A fitted model's guesses for possibly hypothetical materials.

Tl2MoI6 (R-3, no. 148) by ML-r2SCAN+rVV10 -> lowest energy among non-FM spin configurations, referenced to FM 1 meV per magnetic atom
Bi2PdS (P6_3/mmc, no. 194) by ML-r2SCAN meta-GGA -> imaginary part of the interband dielectric function at 3 eV 13.4
Sr4RhPt3 (I4/mmm) by ML-r2SCAN meta-GGA -> (ρλ)_max (worst transport axis) 33.7 ×10⁻¹⁶ Ω m²
Ba12Ca2GeBi6 (R-3m, no. 166) by ML-r2SCAN+rVV10 -> ρλ product along the best axis 128 ×10⁻¹⁶ Ω m²
LiSeSb (P4/nmm) by ML-r2SCAN meta-GGA -> imaginary part of the interband dielectric function at 0.75 eV 15.7
MgAg4In2 (R-3m, no. 166) by ML-r2SCAN meta-GGA -> imaginary part of the interband dielectric function at 0.5 eV 71
C12H24Ag2BeMn2N4O8 (P-1, no. 2) by ML-r2SCAN+rVV10 -> elastic stiffness constant C11 37 GPa
NaAcOBr2 (P4/nmm, no. 129) by ML-r2SCAN+rVV10 -> rate of change of the band gap with pressure -69 meV/GPa
Sc3ZnInSe7 (Cmc21) by ML-r2SCAN+rVV10 -> effective electron mass in the c direction 1.34 m0
AgMg(110)/WO3(−101) stack by ML-r2SCAN+rVV10 (remark: this method failed a lab check) -> work of adhesion (limited to the metal's work of cohesion) 1.20 J/m²
InHf2(AsO4)3 (R-3c, no. 167), temp. 300 K by ML-r2SCAN meta-GGA -> κL 0.89 W m⁻¹ K⁻¹
KNH2SO3 (Pbcm, no. 57) by ML-r2SCAN meta-GGA -> intensity of the strongest IR band 671 km/mol
La6Sn4Ir3Pb2 (I-4, no. 82) by ML-r2SCAN meta-GGA -> imaginary part of the interband dielectric function at 0.5 eV 50
WCr (Imma, no. 74) by ML-r2SCAN meta-GGA -> hyperbolic spectral bandwidth Δ(ħω) 0.000 eV
BeCd7Bi8Te8 (R-3m, no. 166) by ML-r2SCAN+rVV10 -> imaginary part of the interband dielectric function at 5 eV 5.93
Y2TiPd9 (P4/mmm) by ML-r2SCAN meta-GGA -> density of electronic states at εF 0.292 per eV per atom
Ga8Fe7CoSi8Rh8 (F-43m, no. 216) by ML-r2SCAN meta-GGA -> V/N 12.9 Å^3/atom
CuMg2(GeO4)2 (Pmn2_1, no. 31) by ML-r2SCAN meta-GGA -> highest zone-centre LO frequency 820 cm⁻¹
La6Sb3N2P (C2/m, no. 12) by ML-r2SCAN+rVV10 -> optical dielectric constant (real part, 633 nm) 9.0
RbSiPS4 (P2_1/m, no. 11) by ML-r2SCAN+rVV10 -> mdh* 3.9 m0
Ti3Nb3Ni2C2 (C2/m, no. 12) by ML-r2SCAN meta-GGA -> hyperbolic spectral bandwidth Δ(ħω) 0.000 eV
Mg2P2O7 (C2/m), Cu on Mg's site by ML-HSE06 hybrid DFT (remark: further charges may be stable) -> E_CBM - E(0/1-) 3.42 eV
Mg3Co2Ni (P4/mmm, no. 123) by ML-r2SCAN meta-GGA -> imaginary part of the interband dielectric function at 1.5 eV 24.0
Li2CuScF7 (Pnma, no. 62) by ML-r2SCAN+U -> largest sphere-integrated spin magnetic moment 0.78 μB